Properties predicted by machine learning (not simulated directly):

Crystal & Symmetry & System & Method & Remark & Result \\
\hline
monoclinic NaAgSiF₆ & P2₁/c, monoclinic & - & ML-HSE06 & - & predicted band-gap energy 5.3 eV \\
Lu2W4O15 & P21/c & N on O's site, in the growth that favours it most & ML-r2SCAN with HSE06 band edges & further charges may be stable & E_form (EF at midgap) 3.5 eV \\
vanadium disulfide contact to platinum ditelluride monolayer & - & - & ML-r2SCAN+rVV10 & - & rigid work of separation 0.3 J m-2 \\
melt-quenched amorphous In–As–Te (9 at.% In, 23 at.% As and 68 at.% Te) & - & - & ML-r2SCAN+rVV10 & a learned potential made the glass & elastic modulus (E) 20 GPa \\
cubic Na₂PtH₆ & Fm-3m, cubic & sodium-site strontium & ML-HSE06 & further charges may be stable & (0/+) defect level above the top of the valence band 4.5 eV \\
platinum & - & dilute Au solute & ML-r²SCAN & - & solution enthalpy referenced to the pure solute element 0.2 eV \\
triclinic LiMn₂O₃ & P-1, triclinic & - & ML-r2SCAN+rVV10 & - & bulk elastic modulus 136 GPa \\
triclinic CWO₄ & P-1, triclinic & - & ML-r²SCAN & - & shear modulus G 42 GPa \\